Surrogate-model predictions

orthorhombic Si2N2O, single I atom replacing N directly beside substitutional Ga on the O site by surrogate HSE06 -> equilibrium binding energy at the valence band's top -1.62 eV
wurtzite GaN, nearest-neighbor pair of Si at a N site and C replacing a Ga atom by surrogate HSE06 -> complex binding energy for total charge +4 2.58 eV
HfO2 [Pca21], substitutional P on the O sublattice beside F on the O site by surrogate HSE06 -> binding energy (positive if they attract) (Fermi level at mid-gap) 0.4 eV
crystalline InGaZnO4, with Ga and Zn ordered in rows, nearest-neighbour pair of the Cd-on-Ga substitution and W substituting for Zn by estimated HSE06 -> neutral complex dissociation energy 2.81 eV
MgO [Fm-3m], hafnium on the magnesium site next to sodium at a magnesium site by ML-estimated HSE06 -> defect-pair binding energy for Hf_Mg(+2) + Na_Mg(-1) → Hf_Mg–Na_Mg(+1) 0.9 eV
α-Ge, extra N atom between lattice sites and an extra H atom between lattice sites side by side by ML-HSE06 -> binding energy (positive if they attract) (Fermi level at the valence band's top) 1.43 eV
ZB GaAs, Zn-on-Ga substitution immediately neighbouring one I atom in place of a host As atom by ML-predicted HSE06 -> binding energy at E_F = the valence band's top 0.87 eV
α-quartz SiO2 [P3221], complex of an extra Na atom between lattice sites and the O vacancy at nearest-neighbour separation by ML-estimated HSE06 -> fixed-charge binding energy for v_O(+2) + Na_i(+1) → v_O–Na_i(+3) -1.63 eV